Approximate values from a learned model for possibly hypothetical materials.

Calculations on Ba4Al2BiSbSe10 [Cmc21] with ML-r2SCAN+rVV10 yield an electron effective mass of 0.76 electron masses. With ML-r²SCAN, we obtain for Ga2W2Au4O11 [C2221] an electron effective mass of 1.00 electron masses.